the (101̄) LaPdSn surface (P2) was studied in ML-r²SCAN, where its surface energy γ equals 0.98 J/m^2.